* CdInPSe (No. 160), Mg on the Cd site, at the chemical potential limit most favorable to the defect: ML-r2SCAN+rVV10 with HSE06 band edges (remark: further charges may be stable) E_form (E_F at midgap) 0.3 eV
* CuGa2AsS2 (No. 119), Bi on the S site, at the chemical potential limit most favorable to the defect: ML-r2SCAN with HSE06 band edges (remark: further charges may be stable) E_form (E_F at midgap) 1.7 eV
* Sc2GeSe4 (Fd-3m), F on Se's site, in the growth that favours it most: ML-r2SCAN+rVV10 with HSE06 band edges (remark: further charges may be stable) E_form (E_F at midgap) 1.4 eV
* YTaO4 (yttrium tantalate) (No. 15), Y vacancy, at the chemical potential limit most favorable to the defect: ML-r2SCAN with HSE06 band edges (remark: further charges may be stable) E_form (E_F at midgap) 1.9 eV
* IrS2 (iridium disulfide) (No. 62), P on the S site, at the chemical potential limit most favorable to the defect: ML-r2SCAN with HSE06 band edges (remark: further charges may be stable) E_form (E_F at midgap) 0.5 eV
* Ta2CoIrGe2 (No. 6), Ge vacancy, at the chemical potential limit most favorable to the defect: ML-r2SCAN with HSE06 band edges (remark: further charges may be stable) E_form (E_F at midgap) 4.5 eV
* YWN3 (No. 15), Pd on the Y site: an ML model of the study of a defect (r2SCAN, against HSE06's band edges) (remark: further charges may be stable) ΔH_f of the defect at E_F = E_VBM + E_g/2 in its most favorable growth limit 5.1 eV
* ZnIn2O4 (Fd-3m), N on O's site, in the growth that favours it most: ML-r2SCAN with HSE06 band edges (remark: further charges may be stable) E_form (E_F at midgap) 2.8 eV